Estimates for ideal, clean interfaces

* film of SnO$_{2}$(100) [P4$_{2}$/mnm] on LaSF(001) [P4/nmm]: surrogate r2SCAN+rVV10 work of separation per unit area 0.5 J/m2
* film of Ir(100) [Fm$\bar{3}$m] on CuAlSe$_{2}$(110) [I$\bar{4}$2d]: surrogate r2SCAN+rVV10 (remark: this method failed a lab check: work of separation) work of separation per unit area 2.6 J/m2
* Fm-3m Co2MnGa(110) on P63/mcm Hf5Si3(10-10): surrogate r2SCAN+rVV10 work of separation per unit area 4.2 J/m2
* P42/mnm IrO2(110) on Pnma SrIn2O4(001): surrogate r2SCAN+rVV10 (remark: this method failed a lab check: work of separation) work of separation per unit area 1.3 J/m2
* film of Ga$_{2}$Te$_{5}$(101) [I4/m] on GeF$_{2}$(011) [P2$_{1}$2$_{1}$2$_{1}$]: surrogate r2SCAN+rVV10 work of separation per unit area 0.2 J/m2
* film of NiAs(10$\bar{1}$1) [P6$_{3}$/mmc] on PtAl(111) [P2$_{1}$3]: surrogate r2SCAN+rVV10 work of separation per unit area 2.8 J/m2
* film of YMg(110) [Pm$\bar{3}$m] on Ca$_{3}$Ti$_{2}$O$_{7}$(100) [Cmc2$_{1}$]: surrogate r2SCAN+rVV10 (remark: this method failed a lab check: work of separation) work of separation per unit area 1.1 J/m2
* film of ZnSe(100) [F$\bar{4}$3m] on NaBr(100) [Fm$\bar{3}$m]: surrogate r2SCAN+rVV10 work of separation per unit area 0.4 J/m2
* film of Ca$_{2}$PI(0001) [R$\bar{3}$m] on PbTi$_{3}$O$_{7}$(001) [P2$_{1}$/m]: surrogate r2SCAN+rVV10 work of separation per unit area 0.2 J/m2
* I41/amd Mo2N(101) on F-43m TiPtSn(100): surrogate r2SCAN+rVV10 (remark: this method failed a lab check: work of separation) work of separation per unit area 3.8 J/m2
* film of ZrTe$_{2}$(0001) [P$\bar{3}$m1] on RhSi(100) [P2$_{1}$3]: surrogate r2SCAN+rVV10 work of separation per unit area 0.9 J/m2
* film of YSb(100) [Fm$\bar{3}$m] on LiO(10$\bar{1}$2) [P6$_{3}$/mmc]: surrogate r2SCAN+rVV10 (remark: this method failed a lab check: work of separation) work of separation per unit area 1.8 J/m2
* F-43m GaSb(100) on P42/mnm TiO2(100): surrogate r2SCAN+rVV10 work of separation per unit area 0.4 J/m2
* Fm-3m LaTe(100) on F-43m CdTe(100): surrogate r2SCAN+rVV10 (remark: this method failed a lab check: work of separation) work of separation per unit area 1 J/m2
* film of CoO(100) [Fm$\bar{3}$m] on LaN(100) [Fm$\bar{3}$m]: surrogate r2SCAN+rVV10 work of separation per unit area 1.2 J/m2
* film of Y$_{2}$C(10$\bar{1}$4) [R$\bar{3}$m] on GaF$_{3}$(10$\bar{1}$4) [R$\bar{3}$c]: surrogate r2SCAN+rVV10 (remark: this method failed a lab check: work of separation) work of separation per unit area 3.4 J/m2
* film of TaO$_{2}$(100) [P4$_{2}$/mnm] on Ca$_{3}$V$_{2}$O$_{8}$(11$\bar{2}$) [C2/m]: surrogate r2SCAN+rVV10 (remark: this method failed a lab check: work of separation) work of separation per unit area 1.2 J/m2
* film of AlTi$_{4}$N$_{3}$(0001) [P6$_{3}$/mmc] on MgBe$_{2}$N$_{2}$(0001) [P$\bar{3}$m1]: surrogate r2SCAN+rVV10 (remark: this method failed a lab check: work of separation) work of separation per unit area 3.6 J/m2
* film of Rh(110) [Fm$\bar{3}$m] on LaGa$_{2}$(10$\bar{1}$2) [P6/mmm]: surrogate r2SCAN+rVV10 work of separation per unit area 4 J/m2
* film of HoHg(110) [Pm$\bar{3}$m] on YPtSb(110) [F$\bar{4}$3m]: surrogate r2SCAN+rVV10 (remark: this method failed a lab check: work of separation) work of separation per unit area 2.1 J/m2
* film of La$_{2}$Si$_{2}$O$_{7}$(011) [P2$_{1}$/c] on SnO(001) [P4/nmm]: surrogate r2SCAN+rVV10 work of separation per unit area 0.3 J/m2
* film of WSi$_{2}$(001) [I4/mmm] on YSi$_{2}$(10$\bar{1}$1) [P6/mmm]: surrogate r2SCAN+rVV10 work of separation per unit area 2.2 J/m2
* film of Lu(10$\bar{1}$1) [P6$_{3}$/mmc] on Ni$_{5}$Ge$_{3}$(110) [C2]: surrogate r2SCAN+rVV10 work of separation per unit area 3.8 J/m2
* film of Co$_{2}$Si(001) [Pnma] on TaRu(101) [P4/mmm]: surrogate r2SCAN+rVV10 work of separation per unit area 4.5 J/m2